Approximate values from a learned model (not first-principles results):

compound, space group, case, theory, remark, result
ScB12 on ZnTe(110), -, -, ML-r²SCAN with HSE06 band edges, this method failed a lab check, n-type Schottky barrier 0.86 eV
P63/mmc ScAl3C3(0001) on Pnma Ca2GeO4(101), -, -, ML-r²SCAN+rVV10 with HSE06 band edges, -, valence band step from Ca2GeO4 to ScAl3C3 4.82 eV
Ga2 Mo1 O6(110) surface, #136, -, ML-r²SCAN+rVV10, -, valence band maximum below the vacuum level 7.71 eV
La1 Na1 Pb1 Se3, #44, -, ML-r²SCAN+rVV10, -, estimated bandgap 2.02 eV
kesterite Cu2BeSnSe4, -, point defect V_Cu, ML-HSE, further charges may be stable, charge-state transition level (0/-1) referenced to the VBM 0.05 eV
Pt(111) deposited on MoSi2(101), -, -, ML-r²SCAN+rVV10, this method failed a lab check, interfacial cleavage energy 4.50 J m⁻²
Ca3 Ge1 O20 Si1 Y8, #26, -, ML-r²SCAN, without LO-TO splitting, highest-frequency Γ mode without LO–TO splitting 915 cm⁻¹
Ti4IrPd3, Fm-3m, (311) surface, ML-r²SCAN, -, work function 3.91 eV